According to ML-r2SCAN meta-GGA, monoclinic Zn<sub>2</sub>Si<sub>5</sub>N<sub>8</sub> (space group Cc) has a width of the widest forbidden frequency range between phonon bands of 14 1/cm. At the ML-r2SCAN meta-GGA level, trigonal Cd<sub>2</sub>SrP<sub>2</sub> (space group P-3m1) shows a width of the widest forbidden frequency range between phonon bands of 31 1/cm. According to ML-r2SCAN meta-GGA, La16Bi15InO48 (space group R3) has a width of the widest forbidden frequency range between phonon bands of 16 1/cm. According to ML-r2SCAN meta-GGA, monoclinic HfMg<sub>2</sub>O<sub>4</sub> (space group C2/m) has a width of the widest forbidden frequency range between phonon bands of 4 1/cm. According to ML-r2SCAN meta-GGA, Sr2TiO4 (space group P-3m1) has a width of the widest forbidden frequency range between phonon bands of 224 1/cm. At the ML-r2SCAN+rVV10 level, monoclinic Y<sub>2</sub>NaCsSi<sub>2</sub>S<sub>8</sub> (space group P2<sub>1</sub>) shows a width of the widest forbidden frequency range between phonon bands of 95 1/cm. At the ML-r2SCAN+rVV10 level, monoclinic PSb<sub>7</sub>S<sub>12</sub> (space group C2/m) shows a width of the widest forbidden frequency range between phonon bands of 27 1/cm. At the ML-r2SCAN+rVV10 level, monoclinic Sr<sub>2</sub>SiS<sub>4</sub> (space group P2<sub>1</sub>/m) shows a width of the widest forbidden frequency range between phonon bands of 114 1/cm. At the ML-r2SCAN meta-GGA level, SrScH5 (space group C2/c) shows a width of the widest forbidden frequency range between phonon bands of 134 1/cm. According to ML-r2SCAN meta-GGA, tetragonal AgNaF<sub>6</sub> (space group I-42m) has a width of the widest forbidden frequency range between phonon bands of 196 1/cm. According to ML-r2SCAN meta-GGA, monoclinic CuPtTb<sub>2</sub> (space group P2<sub>1</sub>/m) has a width of the widest forbidden frequency range between phonon bands of 1 1/cm. According to ML-r2SCAN meta-GGA, CuNb(PO4)2 (space group P21/m) has a width of the widest forbidden frequency range between phonon bands of 184 1/cm. At the ML-r2SCAN+rVV10 level, tetragonal CdHgS<sub>2</sub> (space group I-42d) shows a width of the widest forbidden frequency range between phonon bands of 66 1/cm. At the ML-r2SCAN+rVV10 level, Ag2GeS3 (space group Imm2) shows a width of the widest forbidden frequency range between phonon bands of 53 1/cm. According to ML-r2SCAN meta-GGA, Lu5Ti2O12 (space group C2/m) has a width of the widest forbidden frequency range between phonon bands of 21 1/cm. According to ML-r2SCAN+rVV10, cubic AsS<sub>2</sub> (space group P-43n) has a width of the widest forbidden frequency range between phonon bands of 88 1/cm.